Approximate values: calculated results with some random noise added.

Result for Pb in place of Ge or Si at the interface of Si0.5Ge0.5 on Ge(001) (1.55×10¹⁴ per cm²) (remark: the alloy is an ordered stand-in), approximate HSE06 hybrid DFT level, energy change on moving the impurity from bulk germanium to the interface: about -0.06 eV.
Method: approximate r2SCAN meta-GGA; property: energy change on moving the impurity from bulk silicon to the interface; structure: substitutional B on Ge or Si sites at the Si0.75Ge0.25/Si(001) interface (incorporated dose: 1.69x10^14 at/cm2) (remark: the alloy is an ordered stand-in); value: -0.1 eV.
We consider Mn substituting for Al or Ga at the AlAs/GaAs(001) interface (incorporated dose: 1.56x10^14 at/cm2), for which the approximate HSE06 hybrid DFT interfacial segregation energy relative to bulk AlAs is about -0.1 eV.
The predicted interfacial segregation energy relative to bulk GaN for Sn substituting for Al or Ga at the Al0.25Ga0.75N/GaN(0001) interface (incorporated dose: 2.85x10^14 at/cm2), using approximate HSE06 hybrid DFT, is 0.04 eV.
What does approximate HSE06 hybrid DFT give for the interfacial segregation energy relative to bulk AlN of Bi substituting for N at the AlN/GaN(0001) heterointerface (incorporated dose: 2.85x10^14 at/cm2)? about -1.9 eV.
For a system consisting of an interstitial copper atom at the interface of AlN grown on (0001)-oriented GaN (incorporated dose: 2.85x10^14 at/cm2), the approximate r2SCAN meta-GGA interfacial segregation energy relative to bulk GaN is 0.28 eV.
Q: What is the approximate r2SCAN meta-GGA energy change on moving the impurity from bulk silicon to the interface for interfacial Cl_i in Si0.75Ge0.25/Si(001) (incorporated dose: 0.84x10^14 at/cm2) (remark: the alloy is an ordered stand-in)? A: -0.05 eV.
As for Bi in place of N at the interface of AlN on GaN(0001) (2.85×10¹⁴ per cm²), the interfacial segregation energy relative to bulk GaN with approximate r2SCAN meta-GGA comes out at about 0.02 eV.
The approximate HSE06 hybrid DFT result for the interfacial segregation energy relative to bulk GaN of Sb in place of N at the interface of In0.25Ga0.75N on GaN(0001) (2.85×10¹⁴ per cm²) is about -0.65 eV.
The table lists the approximate r2SCAN meta-GGA energy change on moving the impurity from bulk silicon to the interface for interfacial Na_i in Si0.75Ge0.25/Si(110) (incorporated dose: 1.19x10^14 at/cm2) (remark: the alloy is an ordered stand-in) as about -0.13 eV.
Within the approximate r2SCAN meta-GGA approximation, the interfacial segregation energy relative to bulk In0.25Ga0.75N for an interstitial chlorine atom at the interface of In0.25Ga0.75N grown on (0001)-oriented GaN (incorporated dose: 2.85x10^14 at/cm2) takes the value about -0.30 eV.
In the case of Cu as an interstitial at the interface of Si on Si0.75Ge0.25(001) (0.83×10¹⁴ per cm²) (remark: the alloy is an ordered stand-in), the interfacial segregation energy relative to bulk Si0.75Ge0.25 from approximate r2SCAN meta-GGA is about -0.06 eV.
The approximate r2SCAN meta-GGA functional places the energy change on moving the impurity from bulk silicon to the interface for O_i at the Ge/Si(001) heterointerface (incorporated dose: 0.84x10^14 at/cm2) (remark: a nearly equal site gives another shift) at -0.1 eV.
If approximate r2SCAN meta-GGA is used for substitutional S on Ge or Si sites at the Si0.5Ge0.5/Si(001) interface (incorporated dose: 1.69x10^14 at/cm2) (remark: the alloy is an ordered stand-in), the resulting energy change on moving the impurity from bulk silicon to the interface is about 0.00 eV.
Approximate r2SCAN meta-GGA | Fe in place of Al or Ga at the interface of AlN on GaN(0001) (2.85×10¹⁴ per cm²) | interfacial segregation energy relative to bulk AlN | about 0.01 eV
For the interfacial segregation energy relative to bulk Al0.5Ga0.5As of O substituting for As at the Al0.5Ga0.5As/GaAs(001) heterointerface (incorporated dose: 1.56x10^14 at/cm2), approximate HSE06 hybrid DFT yields about 0.1 eV.
